Estimates, from a fitted model

Columns: ML-estimated polycrystalline Young's modulus [GPa]; ML-estimated formation energy [eV atom⁻¹]
Zr<sub>3</sub>AlFe<sub>4</sub>: 165 -0.33
Nd<sub>2</sub>Fe<sub>9</sub>N<sub>8</sub>: 206 -0.54
GeAu: 78 -0.01
Al0.74Fe0.95P0.0155Si0.2945: 261 -0.37
Er<sub>2</sub>MgSi<sub>0.03</sub>Ge<sub>1.97</sub>: 140 -0.80
Hf2Ti2Mn3N3: 302 -1.13
MnSi0.98Ge0.02: 267 -0.34
GeC: 368 0.12
Pt1.83Rh2.17: 287 -0.01
Sc3GaGeN: 190 -1.23
Ti<sub>2</sub>AlC<sub>0.14</sub>N<sub>0.86</sub>: 283 -1.15
Sr2FeAgN2 [Pmmm]: 103 -0.56
Ta<sub>0.4</sub>Ti<sub>0.6</sub>Cu<sub>2</sub>: 175 -0.11
Nd<sub>2</sub>NiGe<sub>2</sub>: 117 -0.85
Mg<sub>2</sub>AuCoBr<sub>2</sub> [Pmmm]: 52 -0.81
MgTiRh2P2: 188 -0.98
Mn<sub>1.47</sub>Ni<sub>0.53</sub>Ge: 161 -0.24
Ni<sub>4</sub>O: 177 -0.32
TaIn3O7: 200 -2.29
Mn<sub>8</sub>Sc: 174 -0.11
Sc<sub>1.03</sub>Yb<sub>0.97</sub>Si<sub>2</sub>O<sub>7</sub>: 200 -3.51
ErZn<sub>2</sub>Si<sub>2</sub> [I4/mmm]: 121 -0.42
Ti0.08V0.92C: 450 -0.55
CaLi2CrO3: 149 -2.44
Nb<sub>0.7</sub>Mn<sub>2.3</sub>: 212 -0.12
H7C4.85In0.15N3: 18.5 0.05
LiGaFe<sub>3</sub>: 133 -0.15
Hf<sub>2</sub>BSe: 221 -1.19
BaMn<sub>2</sub>Si<sub>2</sub>: 109 -0.39
B<sub>6</sub>Ge: 151 0.26
NdLu<sub>6</sub>Sn<sub>3</sub>S<sub>6</sub>N<sub>7</sub>: 125 -1.54
BFeNb<sub>3</sub>: 299 -0.33